Machine-learning estimates, not calculations

Q: What does estimated HSE06 give for a Na_Ga substitution next to substitutional W on the Ga sublattice in zinc-blende GaAs?
A: The association energy for Na_Ga(-2) + W_Ga(+1) → Na_Ga–W_Ga(-1) is 0.73 eV.

Task: estimate the ML-predicted r2SCAN result for interstitially diffusing Mo in the +1 charge state in LaAlO3 (space group R-3c) (rhombohedral).
Answer: migration barrier 1.59 eV

Task: estimate the estimated HSE06 result for Cd on Si's site next to N on O's site in α-quartz SiO2 (space group P3221) (remark: shallow levels aren't counted).
Answer: E(0/-1) − E_VBM 2.63 eV

Q: What does estimated HSE06 give for W on Hf's site next to interstitial Li in polar orthorhombic HfO2?
A: The energy gain upon W_Hf(-4) + Li_i(-1) → W_Hf–Li_i(-5) is 1.37 eV.